README: all listed values are machine-learned estimates of what the stated method would give and should not be cited as calculations or measurements. Some random noise has been added.

The ML-predicted r2SCAN work of separation for the In(101)/V-ended VB2(0001) (aluminium diboride structure) junction incorporating C at a dose of 7.2e14 cm^-2 (remark: not checked against measurements) is 1.8 J/m2.
The table lists the ML-predicted r2SCAN+rVV10 film-substrate work of separation (including relaxation, with the impurity remaining on the surface where it is more stable) for the K(110)/TaN-ended TaN(10-11) (tungsten carbide structure) interface after the addition of Cl at 1.17 monolayer coverage (remark: this method has passed no lab check, and failed one on pairs that react) as about 0.87 J/m2.
The entry for Ag(111) deposited over O at a coverage of 0.95 ML on SiO2(001) (α-cristobalite structure) (remark: this method failed a lab check: a work of adhesion's change between two substrates) records the ML-predicted r2SCAN+rVV10 relaxed film-substrate work of separation as 2.2 J/m2.
The impurity-modified work of separation obtained with ML-predicted r2SCAN for the Pt(001)-on-La2SiO5(100) (X1 oxyorthosilicate structure) interface carrying a sheet density of 1.2e15 F atoms per cm² (remark: not checked against measurements) is 1.0 J/m2.
For Ni(111) deposited over an amount of Ti equivalent to 0.33 ML on Pt-ended delafossite-type PtCoO2(0001) (remark: not checked against measurements), ML-predicted r2SCAN gives the work of adhesion (energy per area to part the interface into relaxed surfaces, leaving the impurity where the energy is lower) as 3.49 J/m².
Evaluating the interfacial work of separation for the Al3Sc(111)-on-Ta2C(0001) (anti-CdI2 structure) interface carrying S at 10.1 atoms per nm² (remark: this method has passed no lab check, and failed one on pairs that react) with ML-predicted r2SCAN+rVV10 gives 1.2 J/m2.
This section concerns an interface holding B impurities at 3.8e14 cm⁻² between CoAl(110) and ε-TaN-type TaN(11-20) (remark: not checked against measurements), whose film-substrate work of separation (including relaxation, with the impurity remaining on the surface where it is more stable) in ML-predicted r2SCAN is about 2.0 J/m².
In the case of Cu(001) on C-ended tungsten carbide-type WC(0001) with H at a coverage of 1/2 ML trapped beneath the film (remark: this method has passed no lab check, and failed one on pairs that react), the impurity-modified work of separation from ML-predicted r2SCAN+rVV10 is about 2.18 J/m².
